# ML estimates for materials that may not exist (not simulated directly)

We ran ML-r2SCAN and HSE06 on Li2MnSnS4 (Pc) and found that its static dielectric constant is 6.9.
We ran ML-r2SCAN and r2SCAN+rVV10 on KAlTe2 (C2/c) and found that its static dielectric constant is 8.4.
When Cu2ZrF8 (I222) is calculated with ML-r2SCAN and HSE06, the static dielectric constant is 7.3.
When Rb4ZnNi2Ag2F15 (Cm) is calculated with ML-r2SCAN+U and HSE06, the static dielectric constant is 7.7.